Rough figures, taken from calculations and perturbed at random

Calculations on an oxygen–oxygen defect pair (O_i–O_i) in α-aluminium oxide [R-3c, no. 167] with approximate HSE yield a pair binding energy for neutral pair from neutral constituents (positive means attraction) of 1.11 eV.
With approximate HSE, we obtain for an iron–vacancy defect pair (Fe_Ga–V_N) in hexagonal gallium(III) nitride a pair binding energy for Fe_Ga (q = 0) + V_N (q = +3) -> (Fe_Ga–V_N) (q = +3) (positive means attraction) of 0.65 eV.